Estimates, from a fitted model

Columns: ML-estimated fundamental band gap [eV]; ML-estimated indentation hardness [GPa]
CsPbBr₀.₇Cl₂.₃ = 2.79, 0.451
Cd₀.₅₁Ca₀.₄₉O = 3.46, 4.86
Na₀.₄₉₅Tl₀.₀₀₅GeEu₁.₇₅S₄ = 2.06, 2.46
InCd3Te4Br = 1.78, 1.07
Hg1 Se4 Sn1 Sr1 [Ama2, orthorhombic] = 2.09, 1.55
Sr₀.₇₉Ba₀.₂₁AlSiH = 0.61, 4.46
Mo2 O6 Zn1 = 1.37, 6.8
Sn₀.₂₅Pb₀.₇₅Br₂ = 3.28, 0.382
Mn0.65Cu0.35PPb2O9 = 2.29, 3.99
AlHgSbSe = 0.84, 1.91
Ag1 Ba3 O6 Sb1 = 2.81, 5.2
RuSi0.7Ge0.3 = 0.24, 11.4
SnO₀.₇S₀.₃ = 0.98, 1.75
Ba1 O6 Sn1 W1 = 3.57, 5.2
As3 Cd2 Mg1 = 0.86, 2.52
Ag2 Ge1 S1 Se3 Zn1 = 1.83, 2.15
K5 Rb1 Te3 = 2.40, 0.371
KFe(WO3)2 = 1.00, 9.6
Li₅Ta₀.₉₂Nb₀.₀₈O₅ = 4.91, 5.5
Al6 In4 P12 Sr3 = 1.80, 5.7
Al2 I4 O14 Sr1 = 4.50, 4.18
P2 S1 = 2.21, 1.77
O1 Se1 Tm1 = 1.56, 5.3
Ni₀.₅Cu₀.₅Cr₂O₄ = 2.08, 11.8
Ga₀.₉₄Te₀.₀₆Sb = 0.71, 4.14
TaReO4 = 1.00, 13.1
KLaS₁.₉₄Se₀.₀₆ = 3.66, 1.72
Fe1 S3 [P4̄2₁m, tetragonal] = 1.07, 4.73
Cs4 Mn1 Si2 Te6 = 2.02, 1.19
Cu₂Zn₀.₅Cd₀.₅SnS₄ = 1.39, 2.81
As3 Co3 Mn2 O16 Rb6 = 2.77, 3.04
Al1 H4 K1 O4 = 6.45, 2.17